Estimates, from a fitted model

ML-estimated C44 [GPa]:
K3NaCr2S8 [P-3m1] 8.2
CdNaF3 17.9
Al0.75Cd0.25 25.2
In0.8Ti0.06Fe6.26W0.88 [Pm-3m, #221] 112
CaNb2Ni3O9 74
CsRbSrZnCl6 8.7
ordered Dy3HoTe1.5S4.5 26.4
TiGa1.77Si0.2 76
CuCo3 81
LiZn0.8Ga0.2 38.4
Ir0.4Si0.6O2 68
Ta2Te2O7 41.5
Lu0.2Zr0.8C0.94 145
ordered Mg0.6Zn0.4Te 15.9
Cd2Sn 16.2
C0.85N0.15 24.4